# ML estimates for possibly hypothetical materials (not calculations)

crystal	space group	theory	refractive index (RI)
FeVO4	P3_121	ML-HSE06	1.87
MgCu2O8	P1	ML-HSE06	1.99
ZnSb2O6	Pbcn	ML-HSE06, of the electrons alone, at long wavelengths	1.99
CuTa2O6	P321	ML-HSE06	2.23
Zr2Pd(CrS3)4	P2_1/c	ML-HSE06	3.17
Cu2In2Te3S	C2	ML-HSE06	3.04
MgCdS2	P-4m2	ML-r2SCAN, of the electrons alone, at long wavelengths	2.13
Hf3ScInTe6S3	P1	ML-HSE06	2.99
Bi3ScO7	Ama2	ML-HSE06	2.39
BaAg2SnSe3S	Cm	ML-HSE06	2.53
HoOCl	P4/nmm	ML-r2SCAN	1.99
La3GaO6	Cmc2_1	ML-HSE06	1.95
Mg3MnTe4	I-42m	ML-HSE06, on the structure from r2SCAN, of the electrons alone, at long wavelengths	2.27
CsAuBi	P1	ML-HSE06	3.01
Ag3NbTe4	P-43m	ML-HSE06	2.61
Ac2Si2O7	Cc	ML-PBE0, of the electrons alone, at long wavelengths	1.75
Ba23Sr4Cd4PdO32	Pmm2	ML-r2SCAN	2.04
Cs2HgI4	P2_1/m	ML-HSE06	1.87
KScSe2	P-31c	ML-HSE06	2.33
HfGe2O6	C2/c	ML-r2SCAN, of the electrons alone, at long wavelengths	1.79
Li2NH	Pnma	ML-r2SCANh, of the electrons alone, at long wavelengths	1.79
Mg3ZnCd2O6	P321	ML-HSE06	1.93
Be2GeSiN4	Pmn21	ML-HSE06	2.10
Tl2AgUSe4	P2/m	ML-HSE06	3.06